Estimates for ideal, clean interfaces

We ran estimated r²SCAN+rVV10 on P6/mmm YB2(11-20) on P21/c La2Si2O7(011) (remark: this method failed a lab check: work of separation) and found that its work of interfacial separation is 1.78 J/m2.
We ran estimated r²SCAN+rVV10 on HfRu(110) (Pm3̄m) on top of BaPd(010) (Cmcm) and found that its work of interfacial separation is 1.97 J/m2.
When Pm-3m MgPd(111) on P63/mmc Ho(0001) is calculated with estimated r²SCAN+rVV10, the work of interfacial separation is 3.18 J/m2.
We ran estimated r²SCAN+rVV10 on LuIr₂(100) (Fd3̄m) on top of Ta₂AlC(0001) (P6₃/mmc) and found that its work of interfacial separation is 5.17 J/m2.
When Cr(110) (Im3̄m) on top of Rh(100) (Fm3̄m) is calculated with estimated r²SCAN+rVV10, the work of interfacial separation is 5.55 J/m2.
When LiF(100) (Fm3̄m) on top of ZnAl₂O₄(110) (Fd3̄m) is calculated with estimated r²SCAN+rVV10, the work of interfacial separation is 0.68 J/m2.
When Pd₃Sn(100) (Pm3̄m) on top of IrGe(001) (Pnma) is calculated with estimated r²SCAN+rVV10, the work of interfacial separation is 3.21 J/m2.
When P63/mmc V2AlC(0001) on R-3 CaSnF6(01-12) is calculated with estimated r²SCAN+rVV10 (remark: this method failed a lab check: work of separation), the work of interfacial separation is 2.69 J/m2.
When RhSi(100) (P2₁3) on top of MoTe₂(001) (P2₁/m) is calculated with estimated r²SCAN+rVV10, the work of interfacial separation is 0.79 J/m2.
When SrTiO₃(110) (Pm3̄m) on top of Bi₂SiO₅(110) (Cmc2₁) is calculated with estimated r²SCAN+rVV10, the work of interfacial separation is 1.16 J/m2.
We ran estimated r²SCAN+rVV10 on TiH₂(101) (I4/mmm) on top of TaSi₂(0001) (P6₄22) and found that its work of interfacial separation is 2.87 J/m2.
We ran estimated r²SCAN+rVV10 on LaMg₃(100) (Fm3̄m) on top of GaSe(0001) (P6₃/mmc) (remark: this method failed a lab check: work of separation) and found that its work of interfacial separation is 0.6 J/m2.
We ran estimated r²SCAN+rVV10 on GaP(100) (F4̄3m) on top of Tb₂O₂Te(102) (I4/mmm) and found that its work of interfacial separation is 1.05 J/m2.
We ran estimated r²SCAN+rVV10 on LaCrO₃(001) (Pnma) on top of La₂Zr₂O₇(110) (Fd3̄m) and found that its work of interfacial separation is 1.18 J/m2.
When Co₂MnSi(111) (Fm3̄m) on top of Nd₂O₂Se(0001) (P3̄m1) is calculated with estimated r²SCAN+rVV10 (remark: this method failed a lab check: work of separation), the work of interfacial separation is 2.34 J/m2.
When CsO(010) (Immm) on top of Ba₂OTe(001) (P4/nmm) is calculated with estimated r²SCAN+rVV10, the work of interfacial separation is 0.36 J/m2.
We ran estimated r²SCAN+rVV10 on VH₂(110) (Fm3̄m) on top of Si₃N₄(112̄0) (P6₃/m) (remark: this method failed a lab check: work of separation) and found that its work of interfacial separation is 2.62 J/m2.
When TaNi₂(001) (I4/mmm) on top of In(001) (I4/mmm) is calculated with estimated r²SCAN+rVV10, the work of interfacial separation is 2.73 J/m2.
We ran estimated r²SCAN+rVV10 on Ru(101̄0) (P6₃/mmc) on top of AgCl(100) (Fm3̄m) (remark: this method failed a lab check: work of separation) and found that its work of interfacial separation is 1.64 J/m2.
When W(110) on Ca-ended CaTiO3(010) (orthorhombic perovskite structure) is calculated with estimated r²SCAN+rVV10 (remark: this method failed a lab check: a work of adhesion's change between two substrates), the work of separation (WoS) is 1.47 J/m2.
When PdSi(101) (Pnma) on top of BaH₂(100) (Pnma) is calculated with estimated r²SCAN+rVV10 (remark: this method failed a lab check: work of separation), the work of interfacial separation is 1.45 J/m2.
We ran estimated r²SCAN+rVV10 on I4/mmm Bi2O2Se(112) on Fm-3m AgBr(111) and found that its work of interfacial separation is 0.71 J/m2.
We ran estimated r²SCAN+rVV10 on Cmcm BaPd(010) on P4/mmm Ca3BN3(110) (remark: this method failed a lab check: work of separation) and found that its work of interfacial separation is 0.76 J/m2.
We ran estimated r²SCAN+rVV10 on C2/m Ni3Sn4(20-1) on P-3m1 TiSe2(0001) and found that its work of interfacial separation is 0.77 J/m2.